Properties predicted by machine learning for real and hypothetical materials.

ML-r2SCAN+rVV10 predicts that Fm-3m ScSe(100) on Fm-3m Al(111) (remark: this method failed a lab check) has a work of separation of 1.1 J/m².
ML-r2SCAN+rVV10 predicts that Im-3m W(110) on R-3m Ba3As2O8(01-12) (remark: this method failed a lab check) has a work of separation of 1.2 J/m².
ML-r2SCAN+rVV10 predicts that tetragonal ZrAl3(001)/orthorhombic LaGaO3(100) (remark: this method failed a lab check) has a work of separation of 2.0 J/m².
ML-r2SCAN+rVV10 gives trigonal SrMg2As2(0001)/cubic RbHgF3(100) (remark: this method failed a lab check) a work of separation of 2.6 J/m².
ML-r2SCAN+rVV10 gives tetragonal CdSiAs2(110)/orthorhombic Ag3AsS4(010) (remark: this method failed a lab check) a work of separation of 0.7 J/m².
ML-r2SCAN+rVV10 gives rhombohedral RbLaO2(10-14)/monoclinic Ta2O5(111) (remark: this method failed a lab check) a work of separation of 1.2 J/m².
ML-r2SCAN+rVV10 gives orthorhombic Ba3P4(110)/α-Li3N(10-10) (remark: this method failed a lab check) a work of separation of 0.7 J/m².
ML-r2SCAN+rVV10 gives Fm-3m Al(110) on P6222 NbGe2(10-10) (remark: this method failed a lab check) a work of separation of 2.5 J/m².
ML-r2SCAN+rVV10 gives tetragonal MgF2(100)/cubic Tl2PtCl6(110) (remark: this method failed a lab check) a work of separation of 0.2 J/m².
ML-r2SCAN+rVV10 predicts that orthorhombic Te2SO7(010)/tetragonal NaMgAs(001) (remark: this method failed a lab check) has a work of separation of 0.2 J/m².
ML-r2SCAN+rVV10 predicts that delafossite PtCoO2(0001)/rhombohedral NaLuS2(0001), lattice match 2 (remark: this method failed a lab check) has a work of separation of 1.1 J/m².
ML-r2SCAN+rVV10 predicts that Fddd Sc2Te3(001) on P42/mbc SeO2(100) (remark: this method failed a lab check) has a work of separation of 0.5 J/m².
ML-r2SCAN+rVV10 gives hexagonal PtSb(10-10)/tetragonal Nb5Si3(101) (remark: this method failed a lab check) a work of separation of 2.7 J/m².
ML-r2SCAN+rVV10 predicts that Pnnm OsP2(001) on I-42d CuGaS2(101) (remark: this method failed a lab check) has a work of separation of 1.5 J/m².
ML-r2SCAN+rVV10 gives orthorhombic BaZnOS(010)/tetragonal Si3Ge(112) [diamond structure (110)] (remark: this method failed a lab check) a work of separation of 0.9 J/m².
ML-r2SCAN+rVV10 predicts that benitoite-type BaTiSi3O9(0001)/cubic BaO(100) (remark: this method failed a lab check) has a work of separation of 1.8 J/m².
ML-r2SCAN+rVV10 predicts that orthorhombic YGe3(010)/rhombohedral Bi(0001) (remark: this method failed a lab check) has a work of separation of 1.2 J/m².
ML-r2SCAN+rVV10 gives face-centered cubic Pt(100)/pyroxene-type BiGaO3(001) (remark: this method failed a lab check) a work of separation of 1.4 J/m².
ML-r2SCAN+rVV10 gives body-centered cubic Li(110)/cubic GaAs(110) (remark: this method failed a lab check) a work of separation of 1.6 J/m².
ML-r2SCAN+rVV10 gives hexagonal YSi2(10-10)/TiO2(101) [I41/amd] (remark: this method failed a lab check) a work of separation of 0.8 J/m².
ML-r2SCAN+rVV10 gives Mn5Si3-type Y5Si3(0001)/rhombohedral Bi4Te3(10-14) (remark: this method failed a lab check) a work of separation of 2.3 J/m².
ML-r2SCAN+rVV10 gives tetragonal Sn(101)/PbFCl-type NdSF(001) (remark: this method failed a lab check) a work of separation of 0.5 J/m².
ML-r2SCAN+rVV10 predicts that monoclinic AlNbO4(110)/rhombohedral BiAlO3(11-20) (remark: this method failed a lab check) has a work of separation of 1.7 J/m².
ML-r2SCAN+rVV10 predicts that P63/mmc MnTe(10-10) on P42/mnm GeO2(100) (remark: this method failed a lab check) has a work of separation of 0.4 J/m².
ML-r2SCAN+rVV10 predicts that orthorhombic ZnSiN2(010)/trigonal Ti3O(10-10) (remark: this method failed a lab check) has a work of separation of 3.5 J/m².
ML-r2SCAN+rVV10 gives trigonal Rb2PtC2(10-10)/cubic RuAl(100), lattice match 3 (remark: this method failed a lab check) a work of separation of 1.3 J/m².
ML-r2SCAN+rVV10 gives C2/m Ni3Sn4(001) on Pn-3m SiC2N4(100) (remark: this method failed a lab check) a work of separation of 1.0 J/m².
ML-r2SCAN+rVV10 predicts that hexagonal Nb2GaC(0001)/rhombohedral ZnPtF6(01-12) (remark: this method failed a lab check) has a work of separation of 4.4 J/m².
ML-r2SCAN+rVV10 gives orthorhombic Cu3Sn(021)/rhombohedral CaCO3(10-14) (remark: this method failed a lab check) a work of separation of 0.5 J/m².
ML-r2SCAN+rVV10 predicts that Fm-3m KH(100) on P63/mmc AuSn(0001) (remark: this method failed a lab check) has a work of separation of 1.0 J/m².
ML-r2SCAN+rVV10 gives tetragonal ZnGeAs2(110)/hexagonal InN(10-10) (remark: this method failed a lab check) a work of separation of 1.4 J/m².
ML-r2SCAN+rVV10 gives cubic CaO(100)/orthorhombic Ag2BaSnSe4(001) (remark: this method failed a lab check) a work of separation of 0.4 J/m².